Values estimated by a neural network for known or invented materials (not simulated directly).

When Fe3Si on 4H-SiC(000-1) is calculated with ML-r2SCAN, the interface energy is 2.9 J/m².
When the ScZn<sub>12</sub>/GaP(001) interface is calculated with ML-r2SCAN, the interface energy is 0.6 J/m².
We ran ML-r2SCAN on the Sc<sub>3</sub>CoC<sub>4</sub>/Si(001) interface and found that its interface energy is 0.3 J/m².
When the Zr<sub>2</sub>Ga/AlAs(001) interface is calculated with ML-r2SCAN, the interface energy is 0.1 J/m².
When the Ag<sub>3</sub>Sn/AlGaSb<sub>2</sub>(001) interface is calculated with ML-r2SCAN, the interface energy is 0.5 J/m².
We ran ML-r2SCAN on the TaPt<sub>2</sub>/Cd<sub>2</sub>SeTe(110) interface and found that its interface energy is 1.2 J/m².
We ran ML-r2SCAN on Gd on AlGaN2(10-10) and found that its interface energy is -2.1 J/m².
When the RhBi/Si(111) interface, with segregated Mg is calculated with ML-r2SCAN, the interface energy is -0.7 J/m².
When the PtSi/GaN(000-1) interface is calculated with ML-r2SCAN, the interface energy is 1.1 J/m².
When the PdCu<sub>3</sub>/ZnSe(001) interface is calculated with ML-r2SCAN, the interface energy is 1.0 J/m².
When the CaAu<sub>5</sub>/AlGaN<sub>2</sub>(000-1) interface is calculated with ML-r2SCAN, the interface energy is 1.1 J/m².
We ran ML-r2SCAN on Tl on AlGaAs2(110) and found that its interface energy is 0.7 J/m².
When Ni3Ge on AlAs(110) is calculated with ML-r2SCAN, the interface energy is 1.1 J/m².
We ran ML-r2SCAN on the Mg<sub>2</sub>Er/AlN(000-1) interface and found that its interface energy is 1.1 J/m².
We ran ML-r2SCAN on the Ti<sub>3</sub>Au/Si(110) interface and found that its interface energy is 0.0 J/m².
When the RuSb/4H-SiC(0001) interface is calculated with ML-r2SCAN, the interface energy is 1.3 J/m².